ML estimates for materials that may not exist:

crystal & symmetry & system & theory & remark & result \\
\hline
TiN(001) in contact with monoclinic tungsten trioxide-type WO₃(1̄01) & - & - & ML-r²SCAN+rVV10 with HSE06 band edges & - & Schottky barrier height for electrons -0.07 eV \\
rhombohedral F₆InSc & R3̄, No. 148 & - & ML-r2SCAN meta-GGA & without LO-TO splitting & maximum zone-center phonon frequency (no LO-TO splitting) 607 cm-1 \\
RuO₂(110)/LiZnP(110) Schottky contact & - & - & ML-r²SCAN+rVV10 with HSE06 band edges & this method failed a lab check & Schottky barrier height for electrons 1.43 eV \\
Cu3Si2VSe4 & Cm & - & ML-HSE06 hybrid DFT & - & estimated energy gap 0.57 eV \\
cubic Ba₂GaO₆Ta & Fm3̄m, No. 225 & O diffusion via vacancies, ion charge: -2, path: the easiest & ML-r²SCAN on a learned potential's paths & - & Em 1.01 eV \\
1L GaTe/Pd(111) interface & - & - & ML-r²SCAN+rVV10 & - & work of adhesion W_adh for rigid separation 1.44 J/m² \\
LaZn2 & Fd-3m & - & ML-r2SCAN meta-GGA & without LO-TO splitting & maximum zone-center phonon frequency (no LO-TO splitting) 170 cm-1 \\
(100) cubic Cs₃F₆In surface & Fm3̄m, No. 225 & - & ML-r²SCAN+rVV10 & - & E_vac − E_VBM 6.64 eV \\
crystalline Be on amorphous ZrO2 with 2 O/nm² between them & - & - & ML-r2SCAN meta-GGA & a learned potential made the glass & work of adhesion Wad for rigid separation 3.06 J/m² \\
tetragonal GeS₂Se₆Sn & P4mm, No. 99 & - & ML-HSE06 hybrid DFT & - & estimated energy gap 1.65 eV \\
cubic CrF₆LiRb₂ & Fm3̄m, No. 225 & - & ML-r²SCAN+U & without LO-TO splitting & maximum zone-center phonon frequency (no LO-TO splitting) 542 cm-1 \\
LaZn₅/ZnO(101̄0) Schottky contact & - & - & ML-r2SCAN meta-GGA & - & γ_int -0.57 J/m² \\
TiAl(101) on YAlO3(001) (orthorhombic perovskite structure) & - & - & ML-r²SCAN+rVV10 with HSE06 band edges & - & Schottky barrier height for electrons 2.85 eV \\
bilayer V2S & - & - & ML-r²SCAN+rVV10 & this method failed a lab check & reversible work of separation per unit interface area 0.518 J/m² \\
SrGaSi & P-6m2 & - & ML-r2SCAN meta-GGA & - & αV/3 at 300 K 15.2 ×10⁻⁶ K⁻¹ \\
Fe(110) in contact with Ti-terminated 211 MAX-type Ti₂GaC(0001) & - & - & ML-r²SCAN+rVV10 & this method failed a lab check & interfacial cleavage energy 4.90 J/m² \\
(111) cubic Ni₅Y surface & F4̄3m, No. 216 & - & ML-r2SCAN meta-GGA & - & energy of nitrogen adsorption with the regularized-restored SCAN (r²SCAN) functional -1.15 eV \\
(010) monoclinic O₅Ti₂Y surface & Cc, No. 9 & - & ML-r²SCAN+rVV10 & - & surface energy 1.41 J/m² \\
(131) monoclinic Cr₂Te₃ surface & C2/m, No. 12 & - & ML-rev-vdW-DF2 & - & work function Φ 4.96 eV \\
orthorhombic La₂O₇PbSb₂ & Pnma, No. 62 & - & ML-r2SCAN meta-GGA & - & total (electronic + ionic) dielectric constant 21.8 \\
MoSe₂(0001)/Cu₃VSe₄(100) & - & - & ML-r²SCAN+rVV10 & this method failed a lab check & work of separation (WoS) 0.54 J/m² \\
CoZr3S6 & P2/m & (001) surface & ML-r2SCAN meta-GGA & - & surface energy 0.42 J/m² \\
orthorhombic AgAsB₇H₆O₂ & Pna2₁, No. 33 & - & ML-r²SCAN+rVV10 & - & estimated energy gap 2.83 eV \\
Sr2In3Al & Cm & Sr and In on each other's sites, charge: 0 & ML-r2SCAN meta-GGA & - & ΔE for site exchange of a nearby atom pair 1.95 eV \\
tetragonal AlFeGa₂ & P4̄2₁m, No. 113 & - & ML-r2SCAN meta-GGA & without LO-TO splitting & maximum zone-center phonon frequency (no LO-TO splitting) 396 cm-1 \\
triclinic AsCdInSe₄Tl₂ & P1̄, No. 2 & - & an ML model of a calculation of effective masses (r²SCAN on HSE06's structure, without spin-orbit coupling) & - & avg. mh* 0.67 mₑ \\
a-Ge–Si–Te–S (33 at.% Ge, 5 at.% Si, 6 at.% Te and 56 at.% S) & - & - & ML-r²SCAN+D3 & a learned potential made the glass & energy of formation (E_form) -0.28 eV per atom \\
Tl2Ni6HgGe24Pt12C3 & Fm-3m & - & ML-r2SCAN meta-GGA & - & electrical resistivity at 300 K 59 μΩ cm \\
tetragonal SbScTb & P4/nmm, No. 129 & - & ML-r²SCAN+rVV10 & - & bulk modulus K 77 GPa \\
(100) monoclinic Ba₂O₆ScU surface & C2, No. 5 & from the bulk band edges & ML-HSE06 hybrid DFT & - & E_vac − E_VBM 4.39 eV \\
a-TaLaHfOx (Ta:La:Hf = 60:23:17) & - & - & ML-r²SCAN with HSE06's shift & a learned potential made the glass; this method failed a lab check & estimated Tauc optical gap 4.89 eV \\
Ag₀.₅Na₀.₅NbO₃–KTaO₃ heterointerface on Ba₀.₅Pb₀.₅ZrO₃(001) & - & - & an ML model of a dielectric-dependent hybrid + SOC & this method failed a lab check & CBO (KTaO₃ relative to Na₀.₅Ag₀.₅NbO₃) 0.46 eV \\